Output of a DFT surrogate for materials that may not exist (not calculations).

[ML-r²SCAN] Ti6Ge (P31m): mass density = 5.0 g/cm^3
[ML-r²SCAN+rVV10] Hg2AuRh3Y2 (Pm): mass density = 12 g/cm^3